Rough figures, taken from calculations and perturbed at random

polar orthorhombic HfO2, single H interstitial and the F-on-O substitution side by side / approximate HSE06 / binding energy of the complex formed via F_O(-1) + H_i(-1) → F_O–H_i(-2): 0.63 eV
zinc-blende GaAs, O_As-Te_As pair / approximate HSE06 / energy released by the reaction O_As(+1) + Te_As(+1) → O_As–Te_As(+2): -0.41 eV
diamond (C), Si on C's site next to interstitial C / approximate HSE06 / position of the +1/0 level above the VBM: 0.98 eV
α-quartz SiO2, B on the Si site paired with P on the Si site / approximate HSE06 (remark: the host may rearrange around B_Si–P_Si(-2)) / thermodynamic 0/-2 level above the valence band: 7.42 eV
zircon-type ZrSiO4, nitrogen at an oxygen site paired with a P_Si substitution / approximate HSE06 / stabilization energy of the pair in N_O(-1) + P_Si(+1) → N_O–P_Si(0): 1.19 eV
rhombohedral LaAlO3 (R-3c), complex of Mg at an Al site and Mg at an Al site / approximate HSE06 / binding energy (positive if they attract) (Fermi level at the conduction band's bottom): -0.62 eV
diamond-cubic Ge (Fd-3m), substitutional In on the Ge sublattice paired with S substituting for Ge / approximate HSE06 / stabilization energy of the pair in In_Ge(-1) + S_Ge(+1) → In_Ge–S_Ge(0): 1.08 eV
4H-SiC (P63mc), complex of a native carbon interstitial and substitutional vanadium on the silicon site / approximate HSE06 hybrid DFT / pair binding energy for (vanadium_Si-C_i)[3+] formed from vanadium_Si[+] + C_i[2+] (energy cost of separating the pair): 0.75 eV
wurtzite GaN (P63mc), C-on-N substitution directly beside the H_i defect / approximate HSE06 / charge-neutral pair binding energy: 3.97 eV
bulk hexagonal BN, complex of oxygen replacing a nitrogen atom and interstitial hydrogen / approximate HSE06 (remark: O_N–H_i(+2) is lower with its parts further apart) / binding energy at E_F = the valence band's top: -3.5 eV
bulk 2H-WS2, Mn(i) [0], unpaired electrons: 3 / approximate r2SCAN (remark: In r2SCAN, at the highest saddle, 1.0 electrons are in levels that lie above the host's conduction edge or under 0.15 eV below it, so they may be the host's, and the defect may not hold this charge there) / migration barrier (within the (0 0 1) plane): 0.06 eV
fcc Pt, vacancy-assisted Co on Pt sites (with V_Pt) / approximate r2SCAN (remark: In r2SCAN the guest polarises the host, so that the supercell has 24 Bohr magnetons at the lowest form, and 20 at the saddle; The program warned of saddle_point at the lowest form or on the highest hop, so an electronic state may not be the lowest) / migration barrier (in all three dimensions): 1.71 eV
zinc-blende InP, substitutional P on the In sublattice beside Cd at an In site / approximate HSE06 / binding energy at E_F = the conduction band's bottom: 0.41 eV
hafnon, HfSiO4, Al on Si's site next to N on O's site / approximate HSE06 (remark: Al_Si–N_O(+4) has rearranged away from the named sites; N_O(+5) may not be converged; the host may rearrange around N_O(+5)) / binding energy (positive if they attract) (Al_Si(-1) + N_O(+5) → Al_Si–N_O(+4)): 4.62 eV
diamond cubic Si (Fd-3m), Ga_Si-Te_Si pair / approximate HSE06 / pair binding energy at total charge 0: 1.32 eV
litharge-type SnO, F on O's site next to Y on Sn's site / approximate HSE06 (remark: F_O–Y_Sn(0) has rearranged away from the named sites) / binding energy in the neutral charge state: 1.12 eV